Estimates from a network trained on simulations for known or invented materials (not calculations)

formula & symmetry & system & functional & remark & (0/1-) defect level above the top of the valence band [eV] \\
\hline
CaAl4O7 & C2/c & Na on Ca's site & ML-DD-RSH-CAM & further charges may be stable & 2.4 \\
cubic CaIn$_{2}$O$_{4}$ & Fd-3m & Mg replacing Ca & ML-r2SCAN with HSE06 band edges & further charges may be stable & 4.2 \\
monoclinic Pd(TiO$_{3}$)$_{2}$ & P2$_{1}$/c & Pd vacancy & ML-r2SCAN+rVV10 with HSE06 band edges & further charges may be stable & 1.0 \\
orthorhombic SrV$_{3}$O$_{9}$ & C222$_{1}$ & interstitial O & ML-r2SCAN with HSE06 band edges & further charges may be stable & 1.7 \\